1. Ge4SeS3 in Pm: ML-r2SCAN and r2SCAN+rVV10 high-frequency dielectric constant ε_∞ 12.5
2. AlLi4BO2N2 in Pmmn, #59: ML-HSE06 hybrid DFT high-frequency dielectric constant ε_∞ 3.14
3. Mg3Ca6As2N8 in R-3, #148: ML-r2SCAN meta-GGA high-frequency dielectric constant ε_∞ 5.69
4. FeNbF7 in P2_1/c, #14: ML-r2SCAN meta-GGA clamped-ion permittivity ε_∞ computed with the r2SCAN functional 2.68
5. NH4SbO2 in Ima2, #46: ML-r2SCAN meta-GGA high-frequency dielectric constant ε_∞ 3.51
6. Ti2SmCs4NO6 in P-1, #2: ML-r2SCAN meta-GGA clamped-ion permittivity ε_∞ computed with the r2SCAN functional 3.57
7. MoAl2S6 in P4_2/mnm, #136: ML-r2SCAN meta-GGA high-frequency dielectric constant ε_∞ 12.1
8. CdMg9Si7As9P7 in Pmm2, #25: ML-r2SCAN meta-GGA clamped-ion permittivity ε_∞ computed with the r2SCAN functional 8.3